AuZnO(SO3)2 (P2_1/c); ML-r²SCAN+rVV10; hole eff. mass: 9.0 m0